Neural-network predictions for known or invented materials (not first-principles results).

[ML-r²SCAN+U and HSE06] orthorhombic BaGeO2(SO4) (space group Cmcm, no. 63): high-frequency dielectric constant = 2.84